Machine-learning estimates, not calculations

ML-r²SCAN+rVV10 predicts that MAX-phase Ti2AlN(0001)/cubic GaSb(111)B (remark: this method failed a lab check: work of separation) has an ideal work of separation (W_sep) of 3.62 J m⁻².
ML-r²SCAN+rVV10 gives NiAs-type RhTe(10-11)/hexagonal Sr(0001) an ideal work of separation (W_sep) of 2.15 J m⁻².
ML-r²SCAN+rVV10 gives Fm-3m HfN(100) on P4/nmm Ba2OTe(001) (remark: this method failed a lab check: work of separation) an ideal work of separation (W_sep) of 0.61 J m⁻².
ML-r²SCAN+rVV10 predicts that WC-type ZrTe(10-10)/scheelite-type SrZnF4(101) (remark: this method failed a lab check: work of separation) has an ideal work of separation (W_sep) of 0.33 J m⁻².
ML-r²SCAN+rVV10 gives Fm-3m TaN(100) on I-4 ZnGa2Te4(100) (remark: this method failed a lab check: work of separation) an ideal work of separation (W_sep) of 0.75 J m⁻².
ML-r²SCAN+rVV10 gives Pm-3m YPt3(100) on Pm-3m ScRh3(111) an ideal work of separation (W_sep) of 4.16 J m⁻².
ML-r²SCAN+rVV10 predicts that η′-Cu6Sn5(001)/orthorhombic Co2Si(101) has an ideal work of separation (W_sep) of 3.04 J m⁻².
ML-r²SCAN+rVV10 predicts that tetragonal ZrAl3(001)/bcc Li(100) has an ideal work of separation (W_sep) of 1.91 J m⁻².
ML-r²SCAN+rVV10 gives rhombohedral Pt2Te3(0001)/cubic C(111) (remark: this method failed a lab check: work of separation) an ideal work of separation (W_sep) of 1.99 J m⁻².
ML-r²SCAN+rVV10 gives P63/mmc Cd(0001) on P-3c1 Mg4Nb2O9(0001) (remark: this method failed a lab check: work of separation) an ideal work of separation (W_sep) of 0.56 J m⁻².
ML-r²SCAN+rVV10 predicts that Fm-3m ThN(100) on Fm-3m KH(110) (remark: this method failed a lab check: work of separation) has an ideal work of separation (W_sep) of 0.59 J m⁻².
ML-r²SCAN+rVV10 predicts that hexagonal Zn(0001)/1T-PtTe2(0001) has an ideal work of separation (W_sep) of 0.62 J m⁻².